Estimated by a model fitted to DFT

The complex formed by an arsenic atom occupying an oxygen lattice site and an aluminum atom occupying a hafnium lattice site in monoclinic HfO2 (P2_1/c, #14) was studied in surrogate HSE06, where its binding energy (positive if bound) for Al_Hf′ + As_O^••• ⇌ (Al_Hf–As_O)^•• equals 3.07 eV. Within ML-HSE06, the complex formed by a phosphorus atom occupying an oxygen lattice site and a carbon atom occupying an aluminum lattice site in sapphire (Al2O3) is found to have a binding energy (positive if bound) for C_Al^• + P_O′ ⇌ (C_Al–P_O)^× of 4.01 eV. Mn on Si's site next to interstitial Co in zinc-blende SiGe (F-43m) (an ordered alloy) was studied in ML-estimated HSE06, where its binding energy (positive if bound) for neutral defects equals 1.25 eV. The complex formed by an interstitial carbon atom and a sodium atom occupying a magnesium lattice site in MgO (Fm-3m, #225) was studied in surrogate HSE06, where its binding energy (positive if bound) for neutral defects equals 3.9 eV. Within ML-HSE06, Ba on Ga's site next to interstitial Ga in wurtzite GaN (P63mc) is found to have a binding energy (positive if bound) for E_F at the CBM of 1.1 eV. H on Si's site next to interstitial Li in diamond cubic Si (Fd-3m) was studied in surrogate HSE06, where its binding energy (positive if bound) for neutral defects equals 1.7 eV. Interstitial Cl next to interstitial Ni in 4H-SiC (P63mc) was studied in ML-predicted HSE06, where its binding energy (positive if bound) for neutral defects equals 1.51 eV. Within estimated HSE06, the complex formed by a zirconium atom occupying a germanium lattice site and a tellurium atom occupying an oxygen lattice site in rutile GeO2 is found to have a binding energy (positive if bound) for Te_O^• + Zr_Ge^× ⇌ (Te_O–Zr_Ge)^• of 0.22 eV.